Neural-network predictions for real and hypothetical materials (not first-principles results):

Within ML-r²SCAN, Cs2BiMoO4(PO4) (Ibca) (at 300 K) is found to have a median group velocity of heat-carrying phonons of 1.48 km s⁻¹.
FeAs(CN)6 (Fm-3m) (at 300 K) was studied in ML-r²SCAN, where its median group velocity of heat-carrying phonons equals 3.71 km s⁻¹.
BaV2O(PO4)2 (Pnma) (at 300 K) was studied in ML-r²SCAN+U, where its median group velocity of heat-carrying phonons equals 2.36 km s⁻¹.
Within ML-r²SCAN+rVV10, ordered K2Ba0.5Ca0.5Sn2S4 (P-1) (at 300 K) is found to have a median group velocity of heat-carrying phonons of 1.83 km s⁻¹.
Within ML-r²SCAN, aluminium niobate (P-1) (at 300 K) is found to have a median group velocity of heat-carrying phonons of 3.79 km s⁻¹.
Within ML-r²SCAN, Sr2ZnSn11PbO27 (P-1) (at 300 K) is found to have a median group velocity of heat-carrying phonons of 2.60 km s⁻¹.
Sr7Y7BeGa9O32 (P-1) (at 300 K) was studied in ML-r²SCAN, where its median group velocity of heat-carrying phonons equals 3.32 km s⁻¹.
Within ML-r²SCAN, ZnCr5S8 (I-4m2) (at 300 K) is found to have a median group velocity of heat-carrying phonons of 3.16 km s⁻¹.
Na2CuSb (Cmcm) (at 300 K) was studied in ML-r²SCAN+rVV10, where its median group velocity of heat-carrying phonons equals 1.92 km s⁻¹.
IrAsS4 (C2/m) (at 300 K) was studied in ML-r²SCAN+rVV10, where its median group velocity of heat-carrying phonons equals 3.28 km s⁻¹.
Within ML-r²SCAN, magnesium silicofluoride (R-3m) (at 300 K) is found to have a median group velocity of heat-carrying phonons of 3.64 km s⁻¹.
Within ML-r²SCAN+U, bismuth chromite (Pnma) (at 300 K) is found to have a median group velocity of heat-carrying phonons of 2.13 km s⁻¹.